Please note that all values here are machine-learned estimates of the indicated method's results, not actual calculations or measurements. Some random noise has been added.

Turning to a vacancy on the O sublattice in rutile GeO2 after capturing one O atom in an interstitial position, the ML-predicted HSE06 complex binding energy (sum of the two neutral formation energies minus that of the neutral pair) amounts to 6.9 eV.
For 3C-SiC containing F occupying one C site and an interstitial Zn atom as nearest neighbours, we find the ML-predicted HSE06 defect binding energy (pair and separate parts all uncharged, positive means bound) to be 2.81 eV.
Turning to cubic BN containing substitutional Pd on the B site and S on the N sublattice as nearest neighbours, the ML-predicted HSE06 pairing energy (isolated neutral defects minus neutral pair, positive if bound) amounts to 0.9 eV.
The short answer is that the ML-predicted HSE06 neutral binding energy (referenced to the two isolated neutral defects, positive if pairing is favoured) for the nearest-neighbour pair of an extra Hf atom between lattice sites and substitutional Ca on the Ce site in fluorite CeO2 is 3.5 eV.
For the binding energy (energy released when two neutral defects form a neutral pair) of the As-on-N substitution in the first coordination shell of vanadium at an interstitial site in cubic BN, ML-predicted HSE06 yields 0.8 eV.
If you need the pair stabilization energy (energy saved by combining two neutral defects into a neutral complex) for the nearest-neighbour configuration of a single Mg atom replacing Zr and Bi on the O sublattice in ZrO2, ML-predicted HSE06 gives 3.83 eV.
Based on ML-predicted HSE06, the pairing energy (isolated neutral defects minus neutral pair, positive if bound) for the Sc_Ge substitutional defect and Bi occupying one O site on neighbouring sites in rutile GeO2 is estimated at 1.8 eV.
The ML-predicted HSE06 number for the defect binding energy (pair and separate parts all uncharged, positive means bound) of the nearest-neighbour pair of an extra Ta atom between lattice sites and Si at a site normally held by As in GaAs (F-43m) is 1.9 eV.
Density functional theory with ML-predicted HSE06 puts the neutral-pair binding energy (positive when the pair is more stable than its separate neutral parts) for the Mo_i defect as a nearest neighbour of the Sb_O substitutional defect in rutile TiO2 at 0.8 eV.
Question: For a single Bi atom replacing N in the first coordination shell of an extra Nb atom between lattice sites in AlN, what is the pair binding strength (energy by which the neutral pair lies below its separate neutral constituents) in ML-predicted HSE06? Answer: 1.3 eV.
